A fitted model's guesses (not first-principles results):

[ML-PBEsol] tetragonal GdPd2Ge2(101) surface (I4/mmm): surface energy = 1.38 J/m2
[ML-r2SCAN+rVV10] orthorhombic Pt2Ge3(100) on top of tetragonal bismuth oxytelluride (101) (remark: this method failed a lab check): separation work = 1.28 J/m2
[ML-r2SCAN+rVV10] 74.9SnO2·22.6SiO2·2.6Al2O3 glass (remark: a learned potential made the glass): energy of formation ΔE_f = -2.02 eV atom⁻¹
[ML-HSE06] amorphous Si63Ga37 oxynitride with 23% N (remark: a learned potential made the glass): estimated bandgap with tail states = 4.12 eV
[ML-r2SCAN with HSE06's shift] amorphous Zn32Sn30W30Ag8 oxide (remark: a learned potential made the glass; this method failed a lab check): estimated E_g (Tauc) = 3.61 eV
[ML-r2SCAN+rVV10 with HSE06 band edges] P213 CoSi(100) on Pnma GeSe(100) (remark: this method failed a lab check): electron injection barrier = 0.64 eV
[ML-r2SCAN] 52SiO2·32.4ZrO2·15.6B2O3 glass (remark: a learned potential made the glass): static dielectric constant = 6.94
[ML-r2SCAN+rVV10] Ba2Cu2HfS5 (C2/m): average electron effective mass = 0.52 m_e
[ML-r2SCAN+rVV10] monoclinic ordered CuGa0.5Al0.5O2 (P2/m): shear modulus G = 76 GPa
[ML-r2SCAN] amorphous Hf53Y47 oxynitride with 49% N (remark: a learned potential made the glass): static dielectric constant = 22.3
[ML-r2SCAN] 30.7In2O3·41.8ZnO·27.5TiO2 glass (remark: a learned potential made the glass): static dielectric constant = 18.0
[an ML model of a dielectric-dependent hybrid with spin–orbit coupling] junction between BiAlO3 and Y0.5Bi0.5ScO3 grown on LaAlO3(001) (remark: this method failed a lab check): valence-band edge of BiAlO3 above that of Y0.5Bi0.5ScO3 = -0.38 eV
[ML-r2SCAN on a learned potential's paths] orthorhombic SrGa2Ta2O9 (Cmc2_1), Sr vacancy migration, ion charge: 2, path: the easiest: diffusion barrier = 3.88 eV
[ML-r2SCAN] Cu2GeS3 (Pnma), (010) surface: VBM depth below vacuum = 5.10 eV
[ML-r2SCAN+rVV10] 38.3Ta2O5·41.1TiO2·17GeO2·3.5Nb2O5 glass (remark: a learned potential made the glass): density = 6.12 g/cm³
[ML-r2SCAN+U] monoclinic Rb3MoF6 (P2/m) (remark: without LO-TO splitting): highest optical phonon frequency at Γ = 509 1/cm